Estimated by a model fitted to DFT

compound & space group & system & method & migration barrier [eV] \\
\hline
polar orthorhombic HfO$_{2}$ & Pca2$_{1}$ & migration of the C interstitial, q=0 & estimated r2SCAN meta-GGA & 1.28 \\
bcc Nb & Im-3m & Vac$_\text{Nb}$-mediated Pt$_\text{Nb}$ diffusion & ML-estimated r2SCAN meta-GGA & 1.39 \\
anatase TiO$_{2}$ & I4$_{1}$/amd & Vac$_\text{Ti}$-mediated Fe$_\text{Ti}$ diffusion, q=-3 & estimated r2SCAN meta-GGA & 2.2 \\
orthorhombic Si$_{2}$N$_{2}$O & Cmc2$_{1}$ & migration of the Ar interstitial, q=-2 & ML-estimated r2SCAN meta-GGA & 1.09 \\